{"compound": "Ba3P4(110) deposited on SiO2(001) (P4_12_12)", "method": "ML-r2SCAN+rVV10 with HSE06 band edges", "valence band offset of the film with respect to the substrate [eV]": 4.8}